Estimates for ideal, clean interfaces

CuPd(110)/C-terminated WC(0001) (tungsten carbide type) interface by surrogate r2SCAN+rVV10 (remark: this method has passed no lab check, and failed one on pairs that react) -> work of separation (WoS) 4.4 J/m²
HfH₂(112) grown on CoSi₂(111) by surrogate r2SCAN+rVV10 -> work of interfacial separation 2.8 J/m²
Re(101̄0) grown on Ni₂Si(101) by surrogate r2SCAN+rVV10 -> work of interfacial separation 4.8 J/m²
Zr(0001)/C(0001) (graphite structure) interface by surrogate r2SCAN+rVV10 (remark: this method failed its lab check) -> work of separation (WoS) 1.2 J/m²
Al₅C₃N(0001) grown on Ge(100) by surrogate r2SCAN+rVV10 -> work of interfacial separation 0.9 J/m²
Pb(001)/TiC(001) (rock salt type) interface by surrogate r2SCAN+rVV10 (remark: this method has passed no lab check, and failed one on pairs that react) -> work of separation (WoS) 1 J/m²
MgF₂(100) grown on PbTe(100) by surrogate r2SCAN+rVV10 -> work of interfacial separation 0.4 J/m²
Au(111) grown on Nb₅Si₃(100) by surrogate r2SCAN+rVV10 -> work of interfacial separation 3.4 J/m²
P6/mmm TaB2(0001) on Fm-3m Pd(110) by surrogate r2SCAN+rVV10 -> work of interfacial separation 5.4 J/m²
CuS(0001) grown on Zr₂Ni(101) by surrogate r2SCAN+rVV10 -> work of interfacial separation 4.5 J/m²
CaAg(001) grown on Fe₄N(100) by surrogate r2SCAN+rVV10 -> work of interfacial separation 2.4 J/m²
FePd(101) grown on Si₃Ge(112) [diamond structure (110)] by surrogate r2SCAN+rVV10 (remark: this method failed a lab check: work of separation) -> work of interfacial separation 2.9 J/m²